{"formula": "non-crystalline 42.6TiO2-39.1HfO2-18.3Nb2O5 (mol%)", "xc": "ML-r2SCAN", "remark": "a learned potential made the glass", "low-frequency dielectric constant": 23.3}
{"formula": "a-Te-As-Hf (26 at.% As and 19 at.% Hf, balance Te)", "xc": "ML-r2SCAN", "remark": "a learned potential made the glass", "low-frequency dielectric constant": 22.4}
{"formula": "amorphous scandium zirconium aluminum silicon oxide (Sc0.66Zr0.19Al0.13Si0.02O1.605)", "xc": "ML-r2SCAN", "remark": "a learned potential made the glass", "low-frequency dielectric constant": 19.2}
{"formula": "amorphous barium tellurium silicon oxide (Ba0.38Te0.35Si0.27O1.62)", "xc": "ML-r2SCAN", "remark": "a learned potential made the glass", "low-frequency dielectric constant": 12.1}
{"formula": "amorphous S86Sc14 oxynitride with 14% N", "xc": "ML-r2SCAN", "remark": "a learned potential made the glass", "low-frequency dielectric constant": 6.75}
{"formula": "a-Se-Si-Ag (7 at.% Si and 7 at.% Ag, balance Se)", "xc": "ML-r2SCAN", "remark": "a learned potential made the glass", "low-frequency dielectric constant": 11.5}
{"formula": "a-Si0.443N0.557:H (21 at.% H, density 2.366 g/cm³)", "xc": "ML-r2SCAN", "remark": "a learned potential made the glass", "low-frequency dielectric constant": 6.32}
{"formula": "amorphous Ga-doped La2O3 (24 cation % Ga)", "xc": "ML-r2SCAN", "remark": "a learned potential made the glass", "low-frequency dielectric constant": 23.0}
{"formula": "a-SiBON (38 at.% Si, 2 at.% B, 22.2 at.% O and 37.8 at.% N)", "xc": "ML-r2SCAN", "remark": "a learned potential made the glass", "low-frequency dielectric constant": 6.73}
{"formula": "amorphous Au62B22Al16 oxynitride with 15% N", "xc": "ML-r2SCAN", "remark": "a learned potential made the glass", "low-frequency dielectric constant": 12.5}
{"formula": "a-As-Te-H-Zn (36 at.% Te, 21 at.% H and 7 at.% Zn, balance As)", "xc": "ML-r2SCAN", "remark": "a learned potential made the glass", "low-frequency dielectric constant": 18.5}
{"formula": "amorphous titanium barium zirconium oxide (Ti0.65Ba0.19Zr0.16O1.81)", "xc": "ML-r2SCAN", "remark": "a learned potential made the glass", "low-frequency dielectric constant": 23.3}
{"formula": "a-SiBYON (35 at.% Si, 3.2 at.% B, 1.6 at.% Y, 26.5 at.% O and 33.7 at.% N)", "xc": "ML-r2SCAN", "remark": "a learned potential made the glass", "low-frequency dielectric constant": 6.82}
{"formula": "amorphous lanthanum potassium magnesium oxide (La0.61K0.33Mg0.06O1.14)", "xc": "ML-r2SCAN", "remark": "a learned potential made the glass", "low-frequency dielectric constant": 19.5}
{"formula": "a-S-As-Hf (16 at.% As and 12 at.% Hf, balance S)", "xc": "ML-r2SCAN", "remark": "a learned potential made the glass", "low-frequency dielectric constant": 9.2}
{"formula": "amorphous zirconium magnesium silicon oxide (Zr0.47Mg0.34Si0.19O1.66)", "xc": "ML-r2SCAN", "remark": "a learned potential made the glass", "low-frequency dielectric constant": 15.1}